Estimated by a model fitted to DFT

formula; functional; remark; result
NbPd3(101)/SrSn2As2(0001) interface; ML-predicted r2SCAN+rVV10; -; work of interfacial separation 2.42 J/m²
P4/mmm MnIr(112) on Fm-3m RbCl(110); ML-predicted r2SCAN+rVV10; this method failed a lab check: work of separation; work of interfacial separation 0.69 J/m²
Pm-3m NdZn(110) on I4/mmm Na3PaF8(110); ML-predicted r2SCAN+rVV10; this method failed a lab check: work of separation; work of interfacial separation 1.2 J/m²
ZnGa2O4(100)/MgMoN2(10-12) interface; ML-predicted r2SCAN+rVV10; -; work of interfacial separation 2.23 J/m²
LaS(100)/VB2(10-12) interface; ML-predicted r2SCAN+rVV10; -; work of interfacial separation 2.25 J/m²
ThRh3(110)/V2GaC(10-10) interface; ML-predicted r2SCAN+rVV10; -; work of interfacial separation 3.12 J/m²
La(111) coating on Ta2Si(101); ML-predicted r2SCAN+rVV10; this method has passed no lab check, and failed one on pairs that react; work of separation (WoS) 2.94 J/m²
LaZn(110)/RuAl(100) interface; ML-predicted r2SCAN+rVV10; -; work of interfacial separation 4.37 J/m²
PdCu3(110)/SrSn2As2(0001) interface; ML-predicted r2SCAN+rVV10; -; work of interfacial separation 1.77 J/m²
TaAs2(10-1)/Pt2Si3(0001) interface; ML-predicted r2SCAN+rVV10; -; work of interfacial separation 1.56 J/m²
Ni3Se2(01-12)/AlSb(110) interface; ML-predicted r2SCAN+rVV10; this method failed a lab check: work of separation; work of interfacial separation 1.31 J/m²
rhombohedral CuAlO2(01-12)/ZnGa2Te4(100) interface; ML-predicted r2SCAN+rVV10; -; work of interfacial separation 0.33 J/m²
Os(0001) coating on CeO2(111); ML-predicted r2SCAN+rVV10; this method failed a lab check: a work of adhesion's change between two substrates; work of separation (WoS) 2.07 J/m²
Os(10-10)/TbMg(100) interface; ML-predicted r2SCAN+rVV10; -; work of interfacial separation 3.99 J/m²
Mo2N(101)/ScPtSb(110) interface; ML-predicted r2SCAN+rVV10; this method failed a lab check: work of separation; work of interfacial separation 3.14 J/m²
Nb(110) coating on Pd2Si(0001); ML-predicted r2SCAN+rVV10; this method has passed no lab check, and failed one on pairs that react; work of separation (WoS) 3.76 J/m²